formula  theory  remark  per-atom formation energy [eV atom⁻¹]
Al2O3-GeO2-TiO2 glass (37.9 mol% Al2O3 and 4.1 mol% TiO2, balance GeO2)  ML-r2SCAN  a learned potential made the glass  -2.67
S75Sb14Ga11 glass  ML-r²SCAN+D3  a learned potential made the glass  -0.18
amorphous As78Ta22 oxynitride with 7% N  ML-r2SCAN  a learned potential made the glass  -2.01
Se38Si35Sb27 glass  ML-r²SCAN+D3  a learned potential made the glass  -0.12